formula; symmetry; functional; abs((N_↑ − N_↓)/(N_↑ + N_↓)) at E_F [%]
Ir2YAu3; R-3m; ML-r²SCAN; 2.8
Pd3Cu7; C2/m; ML-r²SCAN; 11.1